| Crystal | Symmetry | Case | Method | Remark | Result |
|---|---|---|---|---|---|
| Zn8IrSm3 | R3m | - | ML-r²SCAN | - | plasma frequency ω_p 2.39 eV |
| interface of InP0.6875As0.3125 with Al0.6875Ga0.3125As0.5Sb0.5 grown on InAs(001) | - | - | ML-HSE06 with spin–orbit coupling | this method failed a lab check | conduction band discontinuity ΔE_c (positive if higher in Al0.6875Ga0.3125As0.5Sb0.5) 0.81 eV |
| Mo16CoMg7O32 (001) surface | I-42m | - | ML-r²SCAN+U+rVV10 | - | E_vac − E_VBM 4.34 eV |
| largely disordered Tl3Ir electrode on hafnium oxide, with 4.5 interfacial O atoms per nm² | - | - | ML-r²SCAN | a learned potential made the glass; this method failed a lab check | EWF 4.97 eV |
| Zr2Nb4Rh5 | Cmmm | - | ML-r²SCAN | - | resistivity ρ at 300 K 42.9 micro-ohm cm |
| P-6m2 niobium nitride (10-10) on top of Fm-3m lanthanum phosphide (100) | - | - | ML-r²SCAN+rVV10 | this method failed a lab check | interface separation energy 1.08 J/m2 |
| (SnO2)0.54(HfO2)0.23(ZnO)0.23 glass | - | - | ML-r²SCAN+rVV10 | a learned potential made the glass | mass density 7.15 g/cm³ |
| (Al2O3)0.282(ZnO)0.449(ZrO2)0.269 glass | - | - | ML-r²SCAN+rVV10 | a learned potential made the glass | Young's modulus 123 GPa |
| (Nb2O5)0.422(La2O3)0.302(PbO)0.276 glass | - | - | ML-r²SCAN+rVV10 | a learned potential made the glass | mass density 5.85 g/cm³ |
| wurtzite-stannite HgCu2SiS4 | - | nickel atom occupying a copper lattice site (NiCu), in the growth that favours it most | ML-r²SCAN with HSE06 band edges | further charges may be stable | ΔH_f (E_F = E_VBM + E_g/2) 0.55 eV |
| 1L-GaSe/zirconium silicon sulfide | - | - | ML-r²SCAN+rVV10 | - | ideal work of separation (unrelaxed) 0.27 J/m2 |
| Pmc2_1 AlGaN2 (100) [wurtzite (11-20)] on top of P-4m2 InGaAs2 (001) [zincblende (100)] | - | - | ML-r²SCAN+rVV10 | this method failed a lab check | interface separation energy 1.34 J/m2 |